Read every value below as a machine-learned estimate of what the stated method would give, not as a calculation or measurement. Some random noise has been added.

This section concerns the S interstitial sitting between the HfRu film and the Si (110) surface (remark: an idealized interface), whose minimum segregation energy (interface minus semiconductor interior, at the most favourable site) in ML-predicted r²SCAN is about -3.51 eV.
For substitutional Mg at the interface that SiGe (110) forms with Ir (remark: an idealized interface), the ML-predicted r²SCAN bulk-to-interface transfer energy (dopant energy at the best interface site minus that in the semiconductor) is -2.28 eV.
The ML-predicted r²SCAN value of the interfacial segregation energy (energy at the preferred interface site, taking the semiconductor interior as zero) for PtSi on Ge (111) with one Ta atom in an interstitial position at the interface (remark: an idealized interface) is -2.7 eV.
The segregation energy (best interface site versus semiconductor bulk, negative values favour pile-up) obtained with ML-predicted r²SCAN for the NiGa/Si (001) heterointerface hosting a single F interstitial (remark: an idealized interface) is -2.0 eV.
The ML-predicted r²SCAN data give the segregation energy (best interface site versus semiconductor bulk, negative values favour pile-up) for the Na_i defect at the plane of contact between LaB$_{6}$ and Si (111) (remark: an idealized interface) as about -0.52 eV.
ML-predicted r²SCAN | the Rh$_{2}$Si/Si (111) interface with the Sb-on-Si substitution (remark: an idealized interface) | segregation energy per dopant atom | -1.3 eV
ML-predicted r²SCAN predicts the segregation energy for an extra Pd atom between lattice sites at the interface between PtGe and Si (111) (remark: an idealized interface) to be -1.2 eV.
